Hf3Sb on amorphous Al2O3 by ML-DFT-r2SCAN (remark: a learned potential made the glass; this method failed a lab check) -> effective metal work function 3.73 eV
B30H20Cl2 [C2] by ML-r²SCAN+rVV10 -> average electron effective mass 4.4 m_e